Formula & Symmetry & Case & Theory & Remark & Result \\
\hline
RbCdVCl6 & C2 & - & ML-HSE06 & - & estimated bandgap energy 3.05 eV \\
MgTi₂B₆ & P6/mmm, hexagonal & - & ML-r²SCAN & - & shear elastic modulus 215 GPa \\
P6/mmm HfB2(0001) on P63/mmc WSe2(0001) & - & - & ML-r2SCAN+rVV10 with HSE06 band edges & this method failed a lab check & Schottky barrier Φn 0.58 eV \\
CaFe₂O₄ & Cmcm, orthorhombic & - & ML-r²SCAN & - & static dielectric constant κ 32.4 \\
SrMo₂N₄H₂ & P2, monoclinic & - & ML-r2SCAN+rVV10 & - & estimated bandgap energy 0.54 eV \\
Sr2Si5O12 & P2/c & - & ML-r²SCAN & - & static dielectric constant κ 7.7 \\
SrTiTeO₆ & P312, trigonal & - & ML-HSE06 & - & electronic part of the relative permittivity (εel) 3.48 \\
amorphous HfO₂/BeRu interface, with 7 interfacial O atoms per nm² & - & - & ML-r²SCAN & a learned potential made the glass & W_sep (unrelaxed) 3.54 J/m2 \\
GaAs₀.₆₂₅Sb₀.₃₇₅/Sn on a (001) GaAs substrate & - & - & ML-HSE06 + SOC & this method failed a lab check & hole barrier from GaAs₀.₆₂₅Sb₀.₃₇₅ into Sn -0.15 eV \\
amorphous Al42Ti39Zr19 oxide & - & - & ML-r2SCAN with HSE06's shift & a learned potential made the glass; this method failed a lab check & estimated Tauc band gap 4.28 eV \\
BaSrSn₂B₄O₁₂ & R3̄, rhombohedral & - & ML-r2SCANh & without LO-TO splitting & highest Γ-point phonon frequency 1321 cm-1 \\
Mg24GaGe7 & Pmmm & (001) surface & ML-r²SCAN & - & work function Φ 3.70 eV \\
SrBi₆O₄(PO₄)₄ & P1̄, triclinic & Zr on the Bi site & ML-r2SCAN with HSE06 band edges & further charges may be stable & (0/+1) thermodynamic transition level above the valence band edge 3.98 eV \\
CaSc₂O₄(001)/Bi₂GeTe₄(0001) heterojunction & - & - & ML-r2SCAN+rVV10 with HSE06 band edges & - & hole barrier from CaSc₂O₄ into Bi₂GeTe₄ -1.73 eV \\
NaYGaB₃H₁₆ & Cmcm, orthorhombic & - & ML-r²SCAN & - & ΔHf -0.28 eV per atom \\
FeV₆Sb₃O₂₄ & R3, rhombohedral & - & ML-r2SCAN+U and HSE06 & - & electronic part of the relative permittivity (εel) 3.67 \\
Fm-3m BaF2(110) on Fd-3m MgAl2O4(111) & - & - & ML-r2SCAN+rVV10 with HSE06 band edges & - & hole barrier from BaF₂ into MgAl₂O₄ -2.99 eV \\
(101̄0) RbNaLiVS₄ surface & P6₃/m, hexagonal & - & ML-r²SCAN & - & ionisation energy 5.13 eV \\
amorphous SiO₂/HfO₂ with a mixed-oxide dipole layer (50% Li, 50% V) & - & - & ML-r²SCAN & a learned potential made the glass; this method failed a lab check; the HfO2 is largely crystalline & Vth shift -0.723 V \\
CaZnTeS & R3m, rhombohedral & vanadium on the Ca site, in the growth that favours it most & ML-r2SCAN+rVV10 with HSE06 band edges & further charges may be stable & formation energy ΔEf with the Fermi level at the center of the bandgap 1.01 eV \\
La2Pd3Te4 & P-4m2 & - & ML-r²SCAN & - & plasma energy 2.64 eV \\
a-Ge₀.₁₇Sb₀.₀₈Te₀.₅₇Se₀.₁₈ & - & - & ML-r2SCAN+rVV10 & a learned potential made the glass & formation energy 0.00 eV per atom \\
SnO₂(110)/Ca₃Ti₂O₇(110) heterojunction & - & - & ML-r2SCAN+rVV10 with HSE06 band edges & - & hole barrier from SnO₂ into Ca₃Ti₂O₇ -0.37 eV \\
(111) PrCr₂Si₂C surface & P4/mmm, tetragonal & - & an ML model of the study of adsorption in HSE06+D4 (starting from r2SCAN's structures) & - & adsorption energy of hydrogen from HSE06 with the D4 dispersion correction -0.81 eV \\